Surrogate-model predictions

When P63/mmc Hf(10-10) on Pnma SrCaSi(100) is calculated with ML-r2SCAN+rVV10 (remark: this method failed a lab check: work of separation), the work of separation is 1.73 J/m^2.